ML-r²SCAN + SOC predicts that the radium calcium magnesium fluoride Ra3CaMg4F16 (Cm) has a r2SCAN band gap with spin-orbit coupling of 7.46 eV.
ML-r²SCAN + SOC predicts that CsAlSi2As4 (P2) has a r2SCAN band gap with spin-orbit coupling of 1.19 eV.
ML-r²SCAN + SOC predicts that Au2GeF8 (P-1) has a r2SCAN band gap with spin-orbit coupling of 1.55 eV.
ML-r²SCAN + SOC gives Be3MoN4 (Pmn21) a r2SCAN band gap with spin-orbit coupling of 2.85 eV.
ML-r²SCAN + SOC gives Y4H4O6Sn (P-1) a r2SCAN band gap with spin-orbit coupling of 3.40 eV.
ML-r²SCAN + SOC predicts that TeO3 (tellurium(VI) oxide) (P-421m) has a r2SCAN band gap with spin-orbit coupling of 1.22 eV.
ML-r²SCAN + SOC predicts that MgNiGe2O6 (R3) has a r2SCAN band gap with spin-orbit coupling of 3.30 eV.
ML-r²SCAN + SOC gives Cs2GeBr6 (Fm-3m) a r2SCAN band gap with spin-orbit coupling of 1.05 eV.
ML-r²SCAN + SOC gives GaH2PO3 (Pna21) a r2SCAN band gap with spin-orbit coupling of 5.74 eV.
ML-r²SCAN + SOC predicts that Ba2TiO4 (dibarium titanate) (Fddd) has a r2SCAN band gap with spin-orbit coupling of 4.34 eV.
ML-r²SCAN + SOC gives the calcium silver zirconium fluoride CaAg2ZrF8 (P2/m) a r2SCAN band gap with spin-orbit coupling of 2.71 eV.
ML-r²SCAN + SOC gives C5H5BF3NO (P-1) a r2SCAN band gap with spin-orbit coupling of 3.22 eV.